Estimates from a network trained on simulations (not calculations).

With ML-r²SCAN, we obtain for glassy aluminum zinc oxynitride (Zn/(Al+Zn) = 0.46, N/(N+O) = 0.23) (remark: a learned potential made the glass) a static dielectric constant of 10.5.
Calculations on LaPdBiO6 (P312) with ML-r²SCAN yield a bulk modulus B0 of 128 GPa.
With ML-r²SCAN, we obtain for a crystalline TaWN2 electrode on HfO2 (remark: a learned potential made the glass; this method failed a lab check) a gate electrode EWF of 4.60 eV.
Calculations on HoPWC (Pnma) with ML-r2SCAN, quasi-harmonic to first order yield an average linear CTE at 300 K (r2SCAN) of 6.1 ×10⁻⁶ K⁻¹.
Calculations on Fd-3m LiGa(111) on P21/c La2SiO5(10-1) with ML-r2SCAN+rVV10 (remark: this method failed a lab check) yield an ideal work of separation of 0.94 J m-2.
Calculations on the (112) surface of V3Ir4Cu (Pmmm) with ML-r²SCAN yield a work function of 4.93 eV.
With ML-r²SCAN, we obtain for Al4Cu2Ir (Cmmm) a bulk modulus B0 of 145 GPa.
Calculations on monolayer Bi2Te3 on Pb(111) with ML-r2SCAN+rVV10 with HSE06 band edges (remark: this method failed a lab check) yield an n-type barrier height of -0.76 eV.
Calculations on MnFeS2Br (C2/m) with ML-r2SCAN and PBEsol+U yield a low-frequency dielectric constant of 18.6.
With ML-r²SCAN, we obtain for glassy As0.51Te0.33Ge0.16 (remark: a learned potential made the glass) a static dielectric constant of 19.7.
Calculations on the CdSe/Hg0.5625Zn0.4375Te interface, coherently strained to (001)-oriented ZnTe with ML-HSE06 + SOC (remark: this method failed a lab check) yield a VBM of CdSe relative to Hg0.5625Zn0.4375Te of -1.12 eV.
With ML-r²SCAN, we obtain for Rh2NiCa (P4/mmm) a bulk modulus B0 of 125 GPa.